# A fitted model's guesses for real and hypothetical materials (not calculations)

Formula; Symmetry; Case; Method; Remark; Result
Au2Bi on a ZnO(0001) substrate; -; -; ML-r2SCAN with HSE06 band edges; this method failed a lab check; n-type SBH -0.23 eV
Ag3ScB (silver scandium boride); P2_1/m; (10-3)-oriented surface; ML-RPBE; -; DFT (RPBE) adsorption energy for C* 2.60 eV
DyFeTeO6; P-42_1m; -; ML-r2SCAN meta-GGA; -; bulk modulus 177 GPa
glassy (ZnO)0.437(SnO2)0.414(In2O3)0.092(La2O3)0.057; -; -; ML-r2SCAN+rVV10; a learned potential made the glass; elastic modulus 108 GPa
monolayer MoS2 on Tl(0001); -; -; ML-r2SCAN+rVV10; -; unrelaxed work of adhesion 0.50 J m⁻²
RbLuW2O8 (rubidium lutetium tungsten oxide); P-3m1; -; ML-r2SCAN meta-GGA; -; estimated bandgap energy 5.20 eV
InGaTe3 (indium gallium telluride); Cc; -; ML-r2SCAN+rVV10; -; effective mass (holes) 0.56 m0
Al2ZnGeN4; Pmn2_1; -; ML-r2SCANh; without LO-TO splitting; highest Γ-point phonon frequency 805 cm-1